Within ML-r2SCAN meta-GGA, RuOsGdB6 (space group C2) is found to have an energy by which FM order is favored over the best competing order of 1 meV per magnetic atom.